Task: estimate the ML-r2SCAN+rVV10 result for triclinic Ta3Li2RbP3O12F3 (space group P-1).
Answer: bulk elastic modulus 46 GPa